Estimates, from a fitted model

Columns: ML-estimated high-frequency dielectric constant; ML-estimated elastic modulus [GPa]; ML-estimated bulk modulus B [GPa]
Ho2S7Os2: 11.4 130 110
Cd0.9Zn0.1As2: 11.1 57 46
ordered SrBaLa6O11: 4.16 130 100
Sr2TiPb3S7: 7.9 55 42
Cu2AgSn6SO6: 8.1 54 42
Rb2Mo3O6: 4.57 110 90
Al0.64In0.13Ga0.23N0.95Si0.05: 4.65 270 190
AuI3: 10.7 18 13
EuTaO4: 4.40 200 170
BrCl3: 3.91 11 7.0
ordered YIn0.5Al0.5As2: 10.7 78 68
SO: 3.18 16 9
orthorhombic PdScBO4 (Pnma, orthorhombic): 4.42 170 160
Al2Fe2Bi1.9Sb0.1O9: 4.53 140 100
KAlS2: 3.63 31 27
Gd2CaO4: 4.16 150 110
Ca3In2N4: 6.1 150 100
BaNb2O9Pb3: 5.5 100 67